Estimated by a model fitted to DFT

Crystal; Functional; Remark; Result
Ir (111)/RbSmO₂ (0001); surrogate r2SCAN+rVV10; this method failed a lab check: work of separation; ideal work of separation (W_sep) 0.63 J m⁻²
TbZn (100)/Co₂MnAl (110); surrogate r2SCAN+rVV10; -; ideal work of separation (W_sep) 3.32 J m⁻²
I4/mcm Nb5Si3(110) on P42/mnm MoO2(100); surrogate r2SCAN+rVV10; -; ideal work of separation (W_sep) 2.71 J m⁻²
corundum-structured In₂O₃ (01−12) with a CuZn (110) overlayer; surrogate r2SCAN+rVV10; this method failed a lab check: a work of adhesion's change between two substrates; separation work 1.55 J m⁻²
V₂GaC (0001)/Nb₂O₅ (001); surrogate r2SCAN+rVV10; this method failed a lab check: work of separation; ideal work of separation (W_sep) 2.86 J m⁻²
IrO₂ (100)/Bi₂Al₄O₉ (010); surrogate r2SCAN+rVV10; this method failed a lab check: work of separation; ideal work of separation (W_sep) 1.04 J m⁻²
Fm-3m Co(110) on Pbam Ti9Se2(100); surrogate r2SCAN+rVV10; -; ideal work of separation (W_sep) 4.94 J m⁻²
Fe₃Al₂Si₄ (010)/Ca (100); surrogate r2SCAN+rVV10; -; ideal work of separation (W_sep) 2.01 J m⁻²
YCo₅ (10-10)/LaRh (010); surrogate r2SCAN+rVV10; -; ideal work of separation (W_sep) 2.82 J m⁻²
CrBr₃ (0001)/WSe₂ (0001); surrogate r2SCAN+rVV10; -; ideal work of separation (W_sep) 0.25 J m⁻²
SrRuO₃ (100)/Rb₃AuO (110); surrogate r2SCAN+rVV10; this method failed a lab check: work of separation; ideal work of separation (W_sep) 1.87 J m⁻²
K₃As (0001)/CeO₂ (111); surrogate r2SCAN+rVV10; -; ideal work of separation (W_sep) 0.65 J m⁻²
Nb(110) on RuO2(101) (rutile structure); surrogate r2SCAN+rVV10; this method has passed no lab check, and failed one on pairs that react; separation work 4.75 J m⁻²
Na (110)/ZrTe (10-11); surrogate r2SCAN+rVV10; -; ideal work of separation (W_sep) 0.82 J m⁻²
TiGa₃ (101)/Cu₂HgSiTe₄ (110); surrogate r2SCAN+rVV10; this method failed a lab check: work of separation; ideal work of separation (W_sep) 1.42 J m⁻²
ThN (100)/hexagonal MoTe₂ (0001); surrogate r2SCAN+rVV10; this method failed a lab check: work of separation; ideal work of separation (W_sep) 1.07 J m⁻²
P4/mbm Ta3B2(111) on Pm-3m ScAl3(110); surrogate r2SCAN+rVV10; -; ideal work of separation (W_sep) 3.5 J m⁻²
Ca (100)/MgGeP₂ (001); surrogate r2SCAN+rVV10; this method failed a lab check: work of separation; ideal work of separation (W_sep) 3.3 J m⁻²
TaTe₄ (100)/LaMg (111); surrogate r2SCAN+rVV10; -; ideal work of separation (W_sep) 3.03 J m⁻²
cubic GeTe (110)/PbClF (001); surrogate r2SCAN+rVV10; -; ideal work of separation (W_sep) 0.35 J m⁻²
LaMg₂ (111)/TiPtSn (110); surrogate r2SCAN+rVV10; this method failed a lab check: work of separation; ideal work of separation (W_sep) 2.57 J m⁻²
Zr(0001) on TiB(101) (FeB structure); surrogate r2SCAN+rVV10; this method has passed no lab check, and failed one on pairs that react; separation work 4.79 J m⁻²
Pd (110)/YSF (0001); surrogate r2SCAN+rVV10; this method failed a lab check: work of separation; ideal work of separation (W_sep) 0.7 J m⁻²
C2/m TaAs2(10-1) on Pm-3m Ni3Si(100); surrogate r2SCAN+rVV10; -; ideal work of separation (W_sep) 3.3 J m⁻²